Machine-learning estimates, not calculations

Crystal	Theory	Ideal work of separation [J/m2]
half-Heusler YNiSb(110)/monoclinic Sr<sub>2</sub>B<sub>2</sub>O<sub>5</sub>(001)	estimated r2SCAN+rVV10	1.01
hexagonal BeO(11-20)/rhombohedral NaHF<sub>2</sub>(11-20)	estimated r2SCAN+rVV10	0.77